Machine-learning estimates, not calculations

compound; theory; remark; W_sep [J/m²]
cubic SiC2N4 (110)/tetragonal ZnGeP2 (110); ML-predicted r2SCAN+rVV10; -; 0.4
P6/mmm MgB2(10-11) on R-3m Bi2Te3(0001); ML-predicted r2SCAN+rVV10; this method failed a lab check: work of separation; 0.7
triclinic Mg2V2O7 (010)/tetragonal CuInS2 (101); ML-predicted r2SCAN+rVV10; -; 0.4
Zn(0001) on CaO(001) (rock salt structure); ML-predicted r2SCAN+rVV10; this method failed a lab check: a work of adhesion's change between two substrates; 0.8
inverse perovskite Ti3AlN (110)/monoclinic HfTe3 (001); ML-predicted r2SCAN+rVV10; -; 3.3
P63/mmc Hf(10-10) on P4/nmm CuMnAs(100); ML-predicted r2SCAN+rVV10; -; 3.2
hexagonal NbN (10-12)/cubic ScAs (100); ML-predicted r2SCAN+rVV10; -; 2.4
cubic LuMg (110)/cubic Sc3InN (110); ML-predicted r2SCAN+rVV10; -; 1.9
Pm-3m TmIn3(100) on Fm-3m LaN(100); ML-predicted r2SCAN+rVV10; this method failed a lab check: work of separation; 1.3
hexagonal AlB2 (0001)/hexagonal MoS2 (0001); ML-predicted r2SCAN+rVV10; this method failed a lab check: work of separation; 0.5
hexagonal Y5Ge3 (0001)/3C-Ag (100); ML-predicted r2SCAN+rVV10; -; 2
orthorhombic BiNbO4 (010)/orthorhombic LaGaO3 (110); ML-predicted r2SCAN+rVV10; -; 1.1
B1 NdTe (100)/face-centered cubic Al (100); ML-predicted r2SCAN+rVV10; -; 1.2
cubic ZnS (110)/rhombohedral BaSnF6 (11-20); ML-predicted r2SCAN+rVV10; -; 0.3
Os (0001) bonded to β-NaFeO2-structured MgSiN2 (100); ML-predicted r2SCAN+rVV10; this method failed its lab check; 2.6
CrB-type NiB (110)/cubic AgBr (111); ML-predicted r2SCAN+rVV10; this method failed a lab check: work of separation; 1.3
Pnma MgB4(001) on Pnma GeS(100); ML-predicted r2SCAN+rVV10; -; 1.3
cubic ScSb (100)/tetragonal Mo2N (001); ML-predicted r2SCAN+rVV10; -; 3
Cu3Au-type NbIr3 (110)/face-centered cubic Al (110); ML-predicted r2SCAN+rVV10; -; 6.3
Pt (111) bonded to W-terminated tungsten carbide-structured WC (0001); ML-predicted r2SCAN+rVV10; this method has passed no lab check, and failed one on pairs that react; 5.7
cubic LaPd3 (100)/L-Mg2NF (001); ML-predicted r2SCAN+rVV10; this method failed a lab check: work of separation; 1.9
rhombohedral Bi4Se3 (0001)/tetragonal Rb2HgO2 (101); ML-predicted r2SCAN+rVV10; this method failed a lab check: work of separation; 0.2
tetragonal Pt3Ge (211)/rhombohedral B13C2 (01-15); ML-predicted r2SCAN+rVV10; -; 3.7
hexagonal Ru (10-10)/hexagonal YGa2 (10-11); ML-predicted r2SCAN+rVV10; -; 3.7
tetragonal Mo5Si3 (100)/hexagonal Tb (10-11); ML-predicted r2SCAN+rVV10; -; 3.5
Pnma PtGe(001) on P63/mmc Ti3Al(10-10); ML-predicted r2SCAN+rVV10; -; 3.4
C15 PrPt2 (110)/defect chalcopyrite ZnAl2Se4 (001); ML-predicted r2SCAN+rVV10; this method failed a lab check: work of separation; 1.9
cubic Mg2Si (110)/tetragonal CuGaS2 (110); ML-predicted r2SCAN+rVV10; -; 1
hexagonal TaS2 (0001)/B2 YbIn (100); ML-predicted r2SCAN+rVV10; -; 2.4
L12 NbRh3 (110)/L12 ScRh3 (100); ML-predicted r2SCAN+rVV10; -; 5.2
rock-salt NbN (100)/cubic YSb (100); ML-predicted r2SCAN+rVV10; -; 1.1
Pnma PtSi(011) on P-3m1 SnSe2(0001); ML-predicted r2SCAN+rVV10; this method failed a lab check: work of separation; 0.9